Output of a DFT surrogate for real and hypothetical materials.

| Compound | Symmetry | System | Functional | Remark | Result |
|---|---|---|---|---|---|
| amorphous Hf46Si20Zr20Ni14 oxide | - | - | ML-DFT (r2SCAN) | a learned potential made the glass | static dielectric constant 15 |
| fcc Pd (110) on top of cubic Si (100), lattice match 4 | - | - | ML-r²SCAN+rVV10 | this method failed a lab check | work per unit area to separate the interface into two free surfaces 4.4 J m⁻² |
| Cd1 Mg4 S6 Zn1 | Fmmm, no. 69 | antisite S on the Cd sublattice | ML-hybrid DFT (HSE06) | further charges may be stable | (0/1-) thermodynamic transition level above the valence band edge 1.6 eV |
| Zr3Ni4Bi4 | P-43m | - | ML-DFT (r2SCAN) | - | elastic shear modulus 60 GPa |
| amorphous ZrO₂ with a V₃Nb overlayer | - | - | ML-DFT (r2SCAN) | a learned potential made the glass; this method failed a lab check | effective work function 3.9 eV |
| amorphous Ga₀.₆Al₀.₄O₀.₉₁P₀.₃₉/4H-SiC interface | - | - | ML-r²SCAN with hybrid band edges | a learned potential made the glass; this method failed a lab check | conduction-band offset ΔEc (insulator relative to the semiconductor) -0.1 eV |
| non-crystalline WPOx (W:P = 75:25) | - | - | ML-r²SCAN+rVV10 | a learned potential made the glass | Young modulus 40 GPa |
| Mg1 Mo1 Sc1 (1 1 0) | P4/nmm, no. 129 | - | ML-DFT (r2SCAN) | - | vacuum work function 3.8 eV |
| Ca1 Ga2 Sr2 | P4/mbm, no. 127 | - | ML-DFT (r2SCAN) | - | intrinsic resistivity at 300 K 68 uOhm cm |
| 1L ZrS₃/Au (100) interface | - | - | ML-r²SCAN+rVV10 | - | unrelaxed work of adhesion 0.6 J m⁻² |
| non-crystalline Ge–Te–Se (23 at.% Ge, 46 at.% Te and 31 at.% Se) | - | - | ML-r²SCAN+rVV10 | a learned potential made the glass | formation energy per atom 0.0 eV per atom |
| Zn₀.₂₅Cd₀.₅Mg₀.₂₅S/AlAsP (81.25% P) heterojunction grown on InP(001) | - | - | ML-HSE06 + SOC | this method failed a lab check | valence band discontinuity ΔEv (positive if higher in the first layer) -1.0 eV |